Neural-network predictions (not first-principles results).

ML-r2SCAN+rVV10 with HSE06 band edges run on Li2AsP (space group P21/c), Te on P's site (remark: further charges may be stable) finished: trap level Et − Ev (+1/0) = 0.82 eV
ML-r2SCAN with HSE06's shift run on Zr0.34Si0.3La0.27Ti0.09O1.86 glass (remark: a learned potential made the glass; this method failed a lab check) finished: predicted optical band gap Eg from the Tauc plot = 4.78 eV
ML-DFT (r2SCAN) run on SrYPt4Si4 (space group P4mm), (111) surface plane finished: specific surface energy = 1.23 J m⁻²
ML-r2SCAN+rVV10 run on Ca0.2C0.61N0.19 glass (ρ = 3.070 g/cm³) (remark: a learned potential made the glass) finished: energy of formation = -0.10 eV per atom
ML-DFT (r2SCAN) run on TaPt–amorphous ZrO2 interface (remark: a learned potential made the glass) finished: unrelaxed work of separation = 3.27 J m⁻²
ML-DFT (r2SCAN) run on amorphous SiO2/HfO2 with an oxide layer of 50% Bi and 50% Pa (remark: a learned potential made the glass; this method failed a lab check; the HfO2 is largely crystalline) finished: ΔVth = -0.413 V
ML-DFT (r2SCAN) run on Ca3Al2Cl24 (space group P21/c) finished: shear modulus G = 3.69 GPa
ML-r2SCAN+rVV10 run on Hg2Cr2O8·H2O (space group C2/c) finished: average electron effective mass = 3.2 m_0
ML-DFT (r2SCAN) run on Ta0.33B0.28N0.39 glass (remark: a learned potential made the glass; the modulus is about 15% above a fully relaxed glass's) finished: Young's modulus = 210 GPa
ML-DFT (r2SCAN) run on La3FeAlS7 (space group P63), at 300 K finished: isotope-pure lattice thermal conductivity (LTC) = 0.91 W/m·K
ML-DFT (r2SCAN) run on Cu (space group Fm-3m), dilute Zn solute finished: enthalpy of solution from the pure element = -0.26 eV
ML-HSE06 + SOC run on GaAs0.4375Sb0.5625/In0.625Al0.375As0.8125Sb0.1875 on InP(001) (remark: this method failed a lab check) finished: conduction-band offset (In0.625Al0.375As0.8125Sb0.1875 minus GaAs0.4375Sb0.5625) = -0.15 eV